Machine-learning estimates, not calculations

YP(100) (Fm-3m)/ScSe(100) (Fm-3m) stack | ML-predicted r2SCAN+rVV10 | interface separation energy: 1.49 J/m²